These calculated values have been blurred a little, so none is exact

Within approximate HSE06, Al on Hf's site next to Ti on Hf's site in monoclinic HfO2 (P21/c) is found to have a transition level below conduction band (0/-1) of 4.71 eV. A H interstitial defect (Hᵢ) in wurtzite BeO was studied in approximate HSE06, where its transition level below conduction band (+1/-1) equals 4.1 eV. Within approximate HSE06, a Si–vacancy defect pair (SiAl–VAl) in wurtzite AlN is found to have a transition level below conduction band (-1/-2) of 3.48 eV. An As–Mg defect pair (AsN–MgGa) in alpha-GaN was studied in approximate HSE06 (remark: As_N–Mg_Ga can rearrange into a lower defect), where its transition level below conduction band (0/-1) equals 1.77 eV. A Hf–Si defect pair (HfLa–SiLa) in hexagonal La₂O₃ was studied in approximate HSE06 (remark: the host may rearrange around Hf_La–Si_La(+4); the host may rearrange around Hf_La–Si_La(+5)), where its transition level below conduction band (+5/+4) equals 4.8 eV. A B–N defect pair (BSi–NO) in alpha-quartz SiO₂ was studied in approximate HSE06 (remark: B_Si–N_O(+2) has rearranged away from the named sites; the host may rearrange around B_Si–N_O(+2)), where its transition level below conduction band (+2/+1) equals 8 eV. An Al–C defect pair (AlB–CB) in h-BN (P6₃/mmc, no. 194) was studied in approximate HSE06, where its transition level below conduction band (+1/0) equals 2.16 eV. An As–Cl defect pair (As_Si–Clᵢ) in diamond cubic Si was studied in approximate HSE06, where its transition level below conduction band (+2/0) equals 0.53 eV. Within approximate HSE06, a P–vacancy defect pair (PSi–VO) in zircon (ZrSiO₄) is found to have a transition level below conduction band (-1/-3) of 0.92 eV. An Al–Ta defect pair (AlZr–TaHf) in HfZrO₄ (Pc, no. 7) (compositionally ordered alloy) was studied in approximate HSE06, where its transition level below conduction band (-1/-2) equals -0.15 eV. A Nb–vacancy defect pair (NbSn–VO) in rutile SnO₂ was studied in approximate HSE06, where its transition level below conduction band (+3/+1) equals 0.79 eV. Within approximate HSE06, Ti on Al's site next to Zn on Al's site in α-Al2O3 (R-3c) is found to have a transition level below conduction band (+1/0) of 7.32 eV. An As–O defect pair (AsGa–OAs) in zinc-blende GaAs (F-43m, no. 216) was studied in approximate HSE06, where its transition level below conduction band (+1/-1) equals 0.79 eV. A Cl-on-C substitution (ClC) in 4H-SiC (P6₃mc, no. 186) was studied in approximate HSE06, where its transition level below conduction band (+2/+1) equals 1.07 eV.